Estimates for ideal, clean interfaces

ML-estimated r2SCAN+rVV10 predicts that monoclinic SrBi2O4 (100)/cubic SnTe (100) has a W_sep of 0.31 J/m^2.
ML-estimated r2SCAN+rVV10 predicts that bcc Na (100)/orthorhombic SrSi6N8 (100) (remark: this method failed a lab check: work of separation) has a W_sep of 1.46 J/m^2.
ML-estimated r2SCAN+rVV10 gives fcc Pt (100)/cubic ZnSe (110) (remark: this method failed a lab check: work of separation) a W_sep of 2.12 J/m^2.
ML-estimated r2SCAN+rVV10 predicts that cubic ZrC (100)/tetragonal V5Si3 (100) has a W_sep of 4.71 J/m^2.
ML-estimated r2SCAN+rVV10 gives trigonal Si3N4 (10-10)/cubic GaP (110) a W_sep of 1.9 J/m^2.
ML-estimated r2SCAN+rVV10 gives I4/mmm Dy2O2Te(103) on Fd-3m Si(110) a W_sep of 1.47 J/m^2.
ML-estimated r2SCAN+rVV10 predicts that Im-3 IrP3(110) on Pm-3m KZnF3(110) has a W_sep of 0.93 J/m^2.
ML-estimated r2SCAN+rVV10 gives P4132 Mo3Al2C(110) on Pm-3m CoGa(110) a W_sep of 3.48 J/m^2.
ML-estimated r2SCAN+rVV10 gives orthorhombic TlF (100)/rhombohedral MnTiO3 (01-12) a W_sep of 0.51 J/m^2.
ML-estimated r2SCAN+rVV10 gives bcc Ra (110)/C15 LuIr2 (100) a W_sep of 2.13 J/m^2.
ML-estimated r2SCAN+rVV10 predicts that tetragonal InGaAs2 (001) [zincblende (100)]/rhombohedral Tl2O (0001) has a W_sep of 0.39 J/m^2.
ML-estimated r2SCAN+rVV10 gives cubic LaTe (100)/SiC (100) (F-43m) (remark: this method failed a lab check: work of separation) a W_sep of 3.58 J/m^2.
ML-estimated r2SCAN+rVV10 predicts that Pa-3 CuS2(100) on P63/mcm Zr5Si3(10-10) has a W_sep of 4.18 J/m^2.
ML-estimated r2SCAN+rVV10 gives pyrochlore Bi2Ru2O7 (100)/tetragonal Hf3Te2 (001) a W_sep of 0.5 J/m^2.
ML-estimated r2SCAN+rVV10 predicts that hexagonal Hf (10-10)/hexagonal WB2 (0001) has a W_sep of 6.34 J/m^2.
ML-estimated r2SCAN+rVV10 predicts that I4/mmm Sr2ZnN2(001) on P-3m1 Er2O2Se(01-11) has a W_sep of 0.92 J/m^2.